Estimates from a network trained on simulations for known or invented materials:

ML-HSE06 + SOC predicts that the AlSb0.125P0.875/Cd0.5625Zn0.4375S interface on GaAs(001) (remark: this method failed a lab check) has an electron barrier from the first layer into the second layer of -0.23 eV.
ML-HSE06 + SOC predicts that the In0.625Al0.375As0.625Sb0.375/Hg0.1875Mg0.8125S0.0625Se0.9375 interface on GaSb(001) (remark: this method failed a lab check) has an electron barrier from the first layer into the second layer of 0.10 eV.
ML-HSE06 + SOC gives the Ga0.1875In0.8125As/Al0.9375Ga0.0625As0.0625Sb0.9375 interface on In0.25Al0.75As(001) (remark: this method failed a lab check) an electron barrier from the first layer into the second layer of 0.82 eV.
ML-HSE06 + SOC gives GaP/AlAs on Ge(110) (remark: this method failed a lab check) an electron barrier from the first layer into the second layer of -0.03 eV.
ML-HSE06 + SOC predicts that the Ga0.25In0.75P/Mg0.875Cd0.125Se interface on InP(001) (remark: this method failed a lab check) has an electron barrier from the first layer into the second layer of 0.57 eV.
ML-HSE06 + SOC gives the InP0.875As0.125/Al0.125In0.875P interface on Al0.9375Ga0.0625Sb(001) (remark: this method failed a lab check) an electron barrier from the first layer into the second layer of 0.20 eV.
ML-HSE06 + SOC gives the ZnTe0.6875Se0.3125/GaSb0.3125As0.6875 interface on InP(001) (remark: this method failed a lab check) an electron barrier from the first layer into the second layer of -0.67 eV.
ML-HSE06 + SOC gives Si0.8125Ge0.15625Sn0.03125/Si on Si(110) (remark: this method failed a lab check) an electron barrier from the first layer into the second layer of 0.01 eV.
ML-HSE06 + SOC gives the AlSb/AlP0.375As0.625 interface on GaP(001) (remark: this method failed a lab check) an electron barrier from the first layer into the second layer of 0.23 eV.
ML-HSE06 + SOC predicts that the AlSb/In0.625Ga0.375As0.4375Sb0.5625 interface on InP(110) (remark: this method failed a lab check) has an electron barrier from the first layer into the second layer of -0.40 eV.
ML-HSE06 + SOC gives the Ga0.75In0.25As/Al0.0625Ga0.9375As0.5P0.5 interface on In0.25Al0.75As(001) (remark: this method failed a lab check) an electron barrier from the first layer into the second layer of 0.47 eV.
ML-HSE06 + SOC predicts that the InAs/GaP0.75As0.25 interface on InP(001) (remark: this method failed a lab check) has an electron barrier from the first layer into the second layer of 0.56 eV.
ML-HSE06 + SOC gives the In0.6875Al0.3125P0.875Sb0.125/MgS0.375Se0.4375Te0.1875 interface on GaSb(001) (remark: this method failed a lab check) an electron barrier from the first layer into the second layer of 0.62 eV.
ML-HSE06 + SOC gives the Ga0.3125In0.6875As/In0.25Al0.75As0.1875Sb0.8125 interface on In0.125Al0.875Sb(001) (remark: this method failed a lab check) an electron barrier from the first layer into the second layer of 1.41 eV.
ML-HSE06 + SOC gives the In0.125Ga0.875As0.6875P0.3125/In0.75Al0.25As0.25P0.75 interface on GaAs(001) (remark: this method failed a lab check) an electron barrier from the first layer into the second layer of 0.06 eV.
ML-HSE06 + SOC predicts that the Al0.125In0.875P/Hg0.9375Cd0.0625Te interface on InAs(001) (remark: this method failed a lab check) has an electron barrier from the first layer into the second layer of -0.55 eV.